Surrogate-model predictions

ML-predicted HSE06 gives the nearest-neighbour configuration of Te substituting for O and the Cl_O substitutional defect in rock-salt MgO a binding energy (Fermi level at mid-gap) of 0.25 eV.
surrogate HSE06 predicts that silver substituting for scandium paired with a lithium interstitial in bixbyite Sc2O3 has an energy released by the reaction Ag_Sc(0) + Li_i(+1) → Ag_Sc–Li_i(+1) of 0.44 eV.
ML-estimated HSE06 gives the 1NN complex of a vacancy left by a missing Al atom with the Ag_Al substitutional defect in alpha-Al2O3 (R-3c) a binding energy of the complex formed via Ag_Al(-2) + v_Al(-3) → Ag_Al–v_Al(-5) of -1.59 eV.
ML-predicted HSE06 predicts that a single S atom replacing C directly beside an extra N atom between lattice sites in diamond has an energy lowering upon pairing, S_C(+1) + N_i(-1) → S_C–N_i(0) of 3.22 eV.